Estimates for ideal, clean interfaces

surrogate r²SCAN+rVV10 predicts that TiSi2(010) [Fddd] on a MgB2(10-11) [P6/mmm] substrate has a work of separation of 2.52 J/m². surrogate r²SCAN+rVV10 gives Ti(0001) [P6_3/mmc] on a NaI(110) [Fm-3m] substrate (remark: this method failed a lab check: work of separation) a work of separation of 0.82 J/m². surrogate r²SCAN+rVV10 gives Zr5Al3C(10-10) [P6_3/mcm] on a MgAg(110) [Pm-3m] substrate a work of separation of 2.58 J/m². surrogate r²SCAN+rVV10 predicts that Pm-3m RbCaF3(110) on Pnma CaZrO3(100) has a work of separation of 1.18 J/m². surrogate r²SCAN+rVV10 predicts that Ag3Sn(001) [Pmmn] on a CdZnTe2(001) [P-4m2] [zincblende (100)] substrate (remark: this method failed a lab check: work of separation) has a work of separation of 0.6 J/m². surrogate r²SCAN+rVV10 gives PaAs(100) [Fm-3m] on a W(100) [Im-3m] substrate a work of separation of 3.55 J/m². surrogate r²SCAN+rVV10 predicts that Rb2TeCl6(110) [Fm-3m] on a ZnSe(110) [F-43m] substrate has a work of separation of 0.22 J/m². surrogate r²SCAN+rVV10 predicts that Fm-3m Pb(110) on I4/mmm TiAl3(101) has a work of separation of 1.84 J/m². surrogate r²SCAN+rVV10 gives P-3m1 Sb2Te(0001) on Fm-3m CdF2(110) (remark: this method failed a lab check: work of separation) a work of separation of 0.46 J/m². surrogate r²SCAN+rVV10 gives TaRu(110) [P4/mmm] on a MoP(10-11) [P-6m2] substrate a work of separation of 4.66 J/m². surrogate r²SCAN+rVV10 predicts that P4/mmm FePd(001) on Fm-3m TiN(100) has a work of separation of 3.6 J/m². surrogate r²SCAN+rVV10 gives Ru(0001) on MoN(0001) (δ-MoN structure) (remark: this method has passed no lab check, and failed one on pairs that react) a work of separation of 3.97 J/m². surrogate r²SCAN+rVV10 gives P63/mmc La(0001) on Im-3m W(110) a work of separation of 3.22 J/m². surrogate r²SCAN+rVV10 predicts that PtCoO2(0001) [R-3m] on a Lu2Si2O7(010) [C2/m] substrate (remark: this method failed a lab check: work of separation) has a work of separation of 1.96 J/m². surrogate r²SCAN+rVV10 gives Hf3Ge(100) [P4_2/n] on a ZrSi(010) [Cmcm] substrate a work of separation of 3.21 J/m². surrogate r²SCAN+rVV10 gives Pmn21 Cu2MgSiSe4(110) on I41/amd TbVO4(110) a work of separation of 0.72 J/m². surrogate r²SCAN+rVV10 gives Mo3Si(100) [Pm-3n] on a V3Si(111) [Pm-3n] substrate a work of separation of 4.97 J/m². surrogate r²SCAN+rVV10 gives Bi4Se3(0001) [R-3m] on a ZrSi(001) [Cmcm] substrate a work of separation of 1.36 J/m². surrogate r²SCAN+rVV10 gives NiSb(10-10) [P6_3/mmc] on a LaMg2(111) [Fd-3m] substrate a work of separation of 2.31 J/m². surrogate r²SCAN+rVV10 gives CaTi2O4(001) [Cmcm] on a NaBr(100) [Fm-3m] substrate (remark: this method failed a lab check: work of separation) a work of separation of 0.62 J/m². surrogate r²SCAN+rVV10 gives Os(0001) on BiOCl(001) (matlockite structure) (remark: this method failed a lab check: a work of adhesion's change between two substrates) a work of separation of 0.46 J/m². surrogate r²SCAN+rVV10 gives TiTe2(0001) [P-3m1] on a Hf5Si3(0001) [P6_3/mcm] substrate a work of separation of 1.94 J/m². surrogate r²SCAN+rVV10 gives Mo2C(101) [Pbcn] on a ZnSiN2(100) [Pna2_1] substrate (remark: this method failed a lab check: work of separation) a work of separation of 2.58 J/m². surrogate r²SCAN+rVV10 gives Mo3Ge(100) [Pm-3n] on a Pd(100) [Fm-3m] substrate a work of separation of 4.7 J/m². surrogate r²SCAN+rVV10 predicts that NiSi3P4(100) [I-42m] on a C(100) [Fd-3m] substrate has a work of separation of 2.04 J/m². surrogate r²SCAN+rVV10 predicts that Cd(0001) on Ti2N(111) (anti-rutile structure) (remark: this method has passed no lab check, and failed one on pairs that react) has a work of separation of 1.71 J/m². surrogate r²SCAN+rVV10 gives TiN(100) [Fm-3m] on a LaCuO2(01-12) [R-3m] substrate (remark: this method failed a lab check: work of separation) a work of separation of 1.18 J/m². surrogate r²SCAN+rVV10 predicts that ThIr5(0001) [P6/mmm] on a TbMg(110) [Pm-3m] substrate has a work of separation of 4.33 J/m². surrogate r²SCAN+rVV10 gives CdSnAs2(110) [I-42d] on a NdSe2(100) [P2_1/c] substrate a work of separation of 0.55 J/m². surrogate r²SCAN+rVV10 predicts that GaSb(100) [F-43m] on a Ba2PdF6(100) [Cmce] substrate has a work of separation of 0.94 J/m². surrogate r²SCAN+rVV10 predicts that ZrSi(001) [Cmcm] on an YOF(0001) [R-3m] substrate (remark: this method failed a lab check: work of separation) has a work of separation of 0.77 J/m². surrogate r²SCAN+rVV10 gives Ni3Ge(111) [Pm-3m] on a V(110) [Im-3m] substrate a work of separation of 4.86 J/m².